Output of a DFT surrogate for real and hypothetical materials (not simulated directly).

When C2/m Gd3BiO3(100) on C2/m Ga2O3(100) is calculated with ML-r2SCAN+rVV10 (remark: this method failed a lab check), the work of separation W_sep is 1.16 J m⁻².